According to ML-HSE06 with spin–orbit coupling, the junction between AlAs₁₋ₓSbₓ (x = 0.1875) and InₓAl₁₋ₓAs (x = 0.625), strained to GaSb (001) (remark: this method failed a lab check) has a valence band offset of the first layer with respect to the second layer of 0.03 eV.
According to ML-HSE06 with spin–orbit coupling, the junction between InAs₁₋ₓPₓ (x = 0.25) and In₀.₅Al₀.₅As₀.₆₂₅Sb₀.₃₇₅, strained to GaSb (110) (remark: this method failed a lab check) has a valence band offset of the first layer with respect to the second layer of -0.17 eV.